I41/amd ScPO4(110) on P-3m1 MgO2H2(0001)
functional: ML-r²SCAN+rVV10
remark: this method failed a lab check
interface separation energy: 0.26 J/m²

Cu5Sc3In2O10 (P2_1)
functional: ML-r2SCAN meta-GGA
remark: without LO-TO splitting
top zone-centre optical mode: 713 cm^-1

Sr6La8Sc21Ge3S4 (P-6m2)
functional: ML-r2SCAN meta-GGA
unscreened plasma frequency: 1.34 eV

monolayer WSSe (Se side down) on Au(111)
functional: ML-r²SCAN+rVV10 with HSE06 band edges
remark: this method failed a lab check
n-type SBH: 1.15 eV

Ga3PSe3 (Cmc2_1)
functional: ML-r²SCAN+rVV10
K0: 50.0 GPa

AgAuZn (P63/mmc), Au migration by the interstitial mechanism, path: the easiest
functional: ML-r²SCAN on a learned potential's paths
migration energy: 0.19 eV

Rh (Fm-3m), dilute S solute
functional: ML-r2SCAN meta-GGA
heat of solution with respect to the pure elemental solute: 1.07 eV

Si1−xGex (x = 0.25)/Si1−xGex (x = 0.65625) interface, strained to Si (001)
functional: ML-HSE06 + spin-orbit coupling
remark: this method failed a lab check
VBO (first layer − the second layer): -0.43 eV